Rough figures, taken from calculations and perturbed at random.

Approximate r2SCAN meta-GGA | Ge migration by the vacancy mechanism in Pt (Fm-3m, fcc, on Pt's site, paired with a vacancy of Pt) | activation energy for diffusion (E_a) | about 1.0 eV
This section concerns the Cu host with Cl solute at T = 650 K, whose intergranular segregation free energy in approximate r2SCAN meta-GGA is -1.11 eV.
Next is Zn on Si's site next to interstitial Ni in diamond cubic Si (Fd-3m), where approximate HSE06 hybrid DFT puts the complex binding energy ((Zn_{Si}–Niᵢ)′ from Zn_{Si}′ + Niᵢ×, > 0 is attractive) at 0.6 eV.
For the complex formed by a vacant O site and a Sc substitutional on Hf in monoclinic HfO₂ (P2₁/c), the (0/-1) CTL above the VBM expected from approximate r2SCAN meta-GGA is about 3.66 eV.
The approximate r2SCAN meta-GGA number for the vacancy formation energy (VFE) of migration of the Sn_{Au}–Va_{Au} pair in Au is 0.8 eV.
The approximate PBE0 prediction for the (+2/+1) CTL above the VBM of an oxygen divacancy in rhombohedral AlLaO₃ is about 3.8 eV.
The approximate r²SCAN+rVV10 with HSE06 band edges value of the hole barrier from Mo₀.₅W₀.₅Se₂ into MgI₂ for 1L-MgI₂/1L-Mo₀.₅W₀.₅Se₂ (remark: this method failed a lab check: barrier for holes) is about 1.3 eV.
According to approximate r²SCAN+rVV10 with HSE06 band edges, the electron barrier from BaTe₂ into Mg₃Sb₂ for the trigonal Mg₃Sb₂(0001)/tetragonal BaTe₂(101) interface equals about -0.39 eV.
Going by approximate r²SCAN (VASP, relaxed), the ΔSBH for electrons for B substituting for Si in plane 3 (site 2, 4 Si neighbors) at the a-Ti₀.₃₃Si₀.₆₇/Si interface, sample 3 should be about 0.8 eV.
According to approximate PBE0, the complex binding energy ((Cl_{O}–Va_{Zr})′ from Cl_{O}• + Va_{Zr}′′, > 0 is attractive) for the complex formed by a vacant Zr site and a Cl substitutional on O in m-O₂Zr (remark: Cl_O–v_Zr can rearrange into a lower defect; the host may rearrange around v_Zr(-2); v_Zr can rearrange into a lower defect) equals about 3.34 eV.
Checked the approximate r2SCAN meta-GGA dopant segregation energy (interface minus Ge bulk) for C replacing Ge or Si at the interface between Ge and the Si(111) substrate (1.95×10¹⁴ per cm²) and got -0.2 eV.
Approximate HSE06 hybrid DFT predicts the complex binding energy (Fermi energy at the valence band edge, > 0 is attractive) for the complex formed by a Sc substitutional on Ga and a C substitutional on Ga in GaN to be about 0.5 eV.
The table lists the approximate r2SCAN meta-GGA dopant segregation energy (interface minus Si bulk) for C in place of Ge or Si at the interface of Ge on Si(001) (1.69×10¹⁴ per cm²) as about 0.0 eV.
The approximate r2SCAN meta-GGA number for the complex binding energy ((Zr_{Hf}–Hᵢ)′ from Zr_{Hf}× + Hᵢ′, > 0 is attractive) of the complex formed by the H interstitial and a Zr substitutional on Hf in HfO₂ (Pca2₁) is 0.0 eV.
[approximate r2SCAN meta-GGA] The E_mig for 3D diffusion for Au hopping between interstitial positions in bixbyite O₃Sc₂ (q=+1) is 1.3 eV.
Q: What is the approximate HSE06 hybrid DFT (-1/-2) CTL above the VBM for the complex formed by a Zn substitutional on Al and a Zn substitutional on Al in AlN? A: 1.73 eV.
Checked the approximate r²SCAN+rVV10 with HSE06 band edges hole barrier from Mo₀.₅W₀.₅Te₂ into WTeSe for 1L-WTeSe/1L-Mo₀.₅W₀.₅Te₂ (remark: this method failed a lab check: barrier for holes) and got about -0.20 eV.
For a system consisting of the Al host with O solute at T = 850 K, the approximate r2SCAN meta-GGA intergranular segregation free energy is about -0.4 eV.
